Estimates from a network trained on simulations for real and hypothetical materials

| crystal | symmetry | functional | remark | highest Γ-point phonon frequency [1/cm] |
|---|---|---|---|---|
| In(HCO2)3 | R3m | ML-r2SCAN | without LO-TO splitting | 3191 |
| Rb3(B12H12)Br | Cm | ML-r2SCAN | without LO-TO splitting | 2727 |
| TiNaOF₃ | Cmc2₁ | ML-r2SCAN | without LO-TO splitting | 879 |
| Pt5InGe | Pm | ML-r2SCAN | without LO-TO splitting | 245 |
| In2UO6 | Pbcn | ML-r²SCAN+rVV10 | without LO-TO splitting | 769 |
| Cu3Al7O12 | P-31m | ML-r2SCAN | without LO-TO splitting | 867 |
| NiAs₂O₆ | Fddd | ML-r2SCAN | without LO-TO splitting | 895 |
| YZrAl | P-43m | ML-r2SCAN | without LO-TO splitting | 247 |
| YK₂OF₅ | Cmcm | ML-r²SCAN+U | without LO-TO splitting | 1089 |
| SnPdSb (tin palladium antimonide) | P6̄2m | ML-r2SCAN | without LO-TO splitting | 174 |
| ThNiIn intermetallic | I4/m | ML-r2SCAN | without LO-TO splitting | 175 |
| CdInAgGeTe₄ | I4̄ | ML-r2SCAN | without LO-TO splitting | 183 |
| Ni2Ge4H3Pd4 | Pc | ML-r2SCAN | without LO-TO splitting | 1153 |
| Sm₃GaS₆ (samarium gallium sulfide) | Cmc2₁ | ML-r2SCAN | without LO-TO splitting | 370 |
| Fe₂GaMn₂Rb₃O₉ | C2/m | ML-r²SCAN+U | without LO-TO splitting | 726 |
| La₂CoMo₂O₉ (lanthanum cobalt molybdenum oxide) | I4₁/a | ML-r²SCAN+U | without LO-TO splitting | 807 |